Surrogate-model predictions

Compound & Method & Remark & Work of separation [J/m²] \\
\hline
monoclinic ScTaO$_4$ (110)/ferroelectric orthorhombic HfO$_2$ (100) junction & ML-estimated r2SCAN+rVV10 & - & 2.04 \\
cubic LaCd (110)/orthorhombic BaZnF$_4$ (110) junction & ML-estimated r2SCAN+rVV10 & this method failed a lab check: work of separation & 1.66 \\